| Formula | Space group | Case | Theory | Remark | Result |
|---|---|---|---|---|---|
| AlSb0.8125As0.1875/In0.5625Al0.4375As0.875Sb0.125, pseudomorphic on GaSb(001) | - | - | ML-HSE06 + SOC | this method failed a lab check | conduction band discontinuity ΔEc (positive if higher in In0.5625Al0.4375As0.875Sb0.125) -0.78 eV |
| amorphous Ta14.9Nb13.7O71.4 | - | - | ML-r2SCAN with HSE06's shift | a learned potential made the glass; this method failed a lab check | estimated Tauc optical gap 4.29 eV |
| Mn2Cu2Si3CN8 (01-11) | P-3m1 | - | ML-DFT (r2SCAN) | - | surface energy per unit area 1.55 J/m^2 |
| Sr3PbO5 | P4/mbm | (100) surface | ML-r2SCAN+rVV10 | - | surface energy per unit area 0.98 J/m^2 |
| film of Mo3In on amorphous ZrO2 | - | - | ML-DFT (r2SCAN) | a learned potential made the glass | unrelaxed interfacial separation energy per unit area 1.13 J/m^2 |
| SrHfO3 (strontium hafnium oxide) | R-3c | vanadium-on-hafnium substitution | ML-r2SCAN with HSE06 band edges | further charges may be stable | charge-state transition level (+1/0) referenced to the VBM 2.45 eV |
| C6H6Br2 | P3221 | - | ML-r2SCAN+rVV10 | - | effective mass of holes 4.4 m0 |
| amorphous Ag30Ge17Si10S43 | - | - | ML-r2SCAN with HSE06's shift | a learned potential made the glass; this method failed a lab check | estimated Tauc optical gap 1.29 eV |
| amorphous Zr16Ti10.4Al8.3O65.3 | - | - | ML-r2SCAN+rVV10 | a learned potential made the glass | E_form -3.46 eV per atom |
| Ti2GeWN6 | Pc | - | ML-DFT-PBEsol | - | modulus of rigidity (G) 105 GPa |
| MgBeSn2As4 | I-4 | - | ML-DFT (r2SCAN) | - | modulus of rigidity (G) 33.8 GPa |
| FeScF6 (111) | Fm-3m | from the bulk band edges | ML-hybrid DFT (HSE06) | - | ionization potential (IP) 11.90 eV |